ML estimates for materials that may not exist

We ran ML-r2SCAN+rVV10 on melt-quenched amorphous In22Se30S48 (at.%) (remark: a learned potential made the glass) and found that its Young's modulus is 23 GPa.
When melt-quenched amorphous B2O3–ZnO–TiO2 (36.1 mol% B2O3, 51.7 mol% ZnO, 12.2 mol% TiO2) is calculated with ML-r2SCAN (remark: a learned potential made the glass), the static dielectric constant is 9.